Surrogate-model predictions

* cubic LaPt₂(110) grown on perovskite GdGaO₃(001): ML-r2SCAN+rVV10 (remark: this method failed a lab check: work of separation) work per unit area to separate the interface into two free surfaces 2.1 J m-2
* L21 Co₂FeAl(100) grown on orthorhombic CoGe₂(111): ML-r2SCAN+rVV10 work per unit area to separate the interface into two free surfaces 4 J m-2
* hexagonal Ta₅N₆(0001) grown on fcc Pb(100): ML-r2SCAN+rVV10 work per unit area to separate the interface into two free surfaces 2 J m-2
* hexagonal MoSe₂(0001) grown on tetragonal La₂Pd₂O₅(100): ML-r2SCAN+rVV10 work per unit area to separate the interface into two free surfaces 0.5 J m-2
* cubic Fe(111) grown on cubic LaSn₃(111): ML-r2SCAN+rVV10 work per unit area to separate the interface into two free surfaces 2.5 J m-2
* V(110) on WSi-ended W5Si3(110) (W5Si3 structure): ML-r2SCAN+rVV10 (remark: this method has passed no lab check, and failed one on pairs that react) reversible work per unit area to separate the interface into two free surfaces 5.4 J m-2
* cubic TiIr₃(100) grown on tetragonal BaTiO₃(110): ML-r2SCAN+rVV10 (remark: this method failed a lab check: work of separation) work per unit area to separate the interface into two free surfaces 2 J m-2
* orthorhombic RuAs₂(001) grown on tetragonal Sr₂TiO₄(110): ML-r2SCAN+rVV10 work per unit area to separate the interface into two free surfaces 1 J m-2